formula; theory; remark; predicted Tauc bandgap Eg [eV]
amorphous Hf42Zr23Si19Al16 oxide; ML-r²SCAN with HSE06's shift; "a learned potential made the glass; this method failed a lab check"; 5.5
amorphous Ta0.66Al0.17La0.1Hf0.07O2.2; ML-r²SCAN with HSE06's shift; "a learned potential made the glass; this method failed a lab check"; 4.8
amorphous Al0.72La0.21B0.07O1.5; ML-r²SCAN with HSE06's shift; "a learned potential made the glass; this method failed a lab check"; 6.3
amorphous Se0.51La0.19Te0.17Ge0.13; ML-r²SCAN with HSE06's shift; "a learned potential made the glass; this method failed a lab check"; 1.5
amorphous Al0.57Hf0.28La0.15O1.64; ML-r²SCAN with HSE06's shift; "a learned potential made the glass; this method failed a lab check"; 5.9
amorphous Se0.66Bi0.25S0.09; ML-r²SCAN with HSE06's shift; "a learned potential made the glass; this method failed a lab check"; 1.4
amorphous Zr82Ge18 oxide; ML-r²SCAN with HSE06's shift; "a learned potential made the glass; this method failed a lab check"; 5.1
amorphous Sb0.35As0.3Se0.27Si0.08; ML-r²SCAN with HSE06's shift; "a learned potential made the glass; this method failed a lab check"; 0.7
amorphous Si0.54S0.24Ga0.13Sn0.09; ML-r²SCAN with HSE06's shift; "a learned potential made the glass; this method failed a lab check"; 1.1
amorphous Si85Sr15 oxynitride with 19% N; ML-r²SCAN with HSE06's shift; "a learned potential made the glass; this method failed a lab check"; 5.7
amorphous Ga88Ba7Hf5 oxide; ML-r²SCAN with HSE06's shift; "a learned potential made the glass; this method failed a lab check"; 3.6
amorphous Si0.76Ge0.13Al0.11O1.94; ML-r²SCAN with HSE06's shift; "a learned potential made the glass; this method failed a lab check"; 6.1